These calculated values have been blurred a little, so none is exact.

Next is the V_{Si}–P_{C} pair in 4H-SiC (remark: P_C–v_Si(-1) can rearrange into a lower defect; P_C–v_Si can rearrange into a lower defect; v_Si can rearrange into a lower defect), where approximate DFT-HSE06 puts the binding energy (positive if they attract) (P_C(+1) + v_Si(-2) → P_C–v_Si(-1)) at about 3.17 eV.
Density functional theory with approximate DFT-HSE06 puts the binding energy (positive if they attract) (Cl_O(+1) + Mg_Zr(-2) → Cl_O–Mg_Zr(-1)) for the Mg_{Zr}–Cl_{O} pair in monoclinic ZrO2 at 1.42 eV.
The approximate DFT-r2SCAN functional places the binding energy (positive if they attract) (Si_In(+1) + v_In(-1) → Si_In–v_In(0)) for the V_{In}–Si_{In} pair in CuAu-I ordered InGaAs2 (an ordered alloy) (remark: v_In can rearrange into a lower defect) at 0.0 eV.
Applied to the N_{O}–Al_{Y} pair in cubic Y2O3 (Ia-3), approximate PBE0 gives the binding energy (positive if they attract) (Al_Y(0) + N_O(-1) → Al_Y–N_O(-1)) as about 0.35 eV.
In this work, the binding energy (positive if they attract) (Ca_Al(+1) + Mg_Al(0) → Ca_Al–Mg_Al(+1)) for the Mg_{Al}–Ca_{Al} pair in AlN at the approximate PBE0 level is 0.99 eV.
With exchange and correlation described by approximate DFT-r2SCAN, the binding energy (positive if they attract) (Al_Zr(-1) + H_i(+1) → Al_Zr–H_i(0)) for Al on Zr's site next to interstitial H in monoclinic ZrO2 (P21/c) is 1.09 eV.
If you need the binding energy (positive if they attract) (Fermi level at mid-gap) for the H_{i}–V_{Zn} pair in sphalerite (ZnS), approximate DFT-HSE06 gives about 2.12 eV.
The approximate DFT-HSE06 data give the binding energy (positive if they attract) (Be_Ga(-1) + Ca_Ga(0) → Be_Ga–Ca_Ga(-1)) for Be on Ga's site next to Ca on Ga's site in wurtzite GaN (P63mc) as 0.68 eV.
If approximate DFT-HSE06 is used for the Y_{Hf}–Y_{Hf} pair in ferroelectric orthorhombic HfO2, the resulting binding energy (positive if they attract) (Y_Hf(-1) + Y_Hf(-1) → Y_Hf–Y_Hf(-2)) is -0.22 eV.
The approximate DFT-HSE06 result for the binding energy (positive if they attract) (Sn_Ga(+1) + Zn_Ga(-1) → Sn_Ga–Zn_Ga(0)) of Sn on Ga's site next to Zn on Ga's site in wurtzite GaN (P63mc) is about -0.09 eV.
The predicted binding energy (positive if they attract) (Fermi level at the conduction band's bottom) for C on B's site next to O on N's site in BN (F-43m) (remark: C_B–O_N(-3) has rearranged away from the named sites; some electrons of C_B–O_N(-3) may be the host's own), using approximate DFT-HSE06, is 2.4 eV.
[approximate DFT-r2SCAN] The binding energy (positive if they attract) (Hf_Si(0) + Cu_i(+1) → Hf_Si–Cu_i(+1)) for the Cu_{i}–Hf_{Si} pair in α-quartz SiO2 (P3221) is about 0.68 eV.
System: P on Ge's site next to a vacancy of Ge in alpha-quartz GeO2 (P3121) (remark: P_Ge–v_Ge(-3) may not be converged; P_Ge–v_Ge can rearrange into a lower defect; v_Ge(-4) may not be converged; v_Ge can rearrange into a lower defect); functional: approximate DFT-HSE06; binding energy (positive if they attract) (P_Ge(+1) + v_Ge(-4) → P_Ge–v_Ge(-3)): 2.65 eV.
At the approximate DFT-HSE06 level, the binding energy (positive if they attract) (Sc_Al(0) + Zr_Al(+1) → Sc_Al–Zr_Al(+1)) for the Zr_{Al}–Sc_{Al} pair in AlN is about 0.02 eV.
What does approximate DFT-r2SCAN give for the binding energy (positive if they attract) (Cl_C(+2) + P_Si(+1) → Cl_C–P_Si(+3)) of the P_{Si}–Cl_{C} pair in 4H-SiC (P63mc)? about -0.3 eV.
Based on approximate PBE0, the binding energy (positive if they attract) (Ga_Al(0) + H_i(-1) → Ga_Al–H_i(-1)) for the H_{i}–Ga_{Al} pair in corundum (Al2O3) is estimated at 0.0 eV.
